# A fitted model's guesses for materials that may not exist

monoclinic ZnSc6Se5 (C2/m, No. 12) was studied in ML-r2SCAN meta-GGA (remark: without LO-TO splitting), where its top zone-centre optical mode equals 274 cm-1.
Within ML-r2SCAN+U, MgSiO4 (P-3m1) is found to have an elastic shear modulus of 50 GPa.
Within ML-r2SCAN meta-GGA, a LuHf/Al2O3 gate stack (remark: a learned potential made the glass; this method failed a lab check) is found to have an effective metal work function of 3.44 eV.
The (010) facet of triclinic Mo3Sb2O14 (P-1, No. 2) (from the bulk band edges) was studied in ML-HSE06 hybrid DFT, where its ionisation energy equals 9.87 eV.
the InxGa1−xSb (x = 0.1875)/AlAs1−xSbx (x = 0.6875) interface, strained to InP0.75Sb0.25 (001) was studied in ML-HSE06 with spin–orbit coupling (remark: this method failed a lab check), where its ΔE_c (AlAs0.3125Sb0.6875 relative to In0.1875Ga0.8125Sb) equals 0.28 eV.
Within ML-r2SCAN meta-GGA, monoclinic Y2HfU2Pd2Rh (P2/c, No. 13) is found to have a formation energy per atom of -0.51 eV/atom.
Within ML-r2SCAN with HSE06 band edges, the YCo5/SiGe(100) contact (remark: this method failed a lab check) is found to have an electron Schottky barrier of 0.52 eV.
Within ML-DFT (PBEsol), tetragonal Sr4La3ScAl16Co8 (P4/nmm, No. 129) is found to have a formation energy per atom of -0.42 eV/atom.